- Nb3ZnSi5 in I4mm, No. 107: ML-DFT-r2SCAN ΔHf -0.46 eV per atom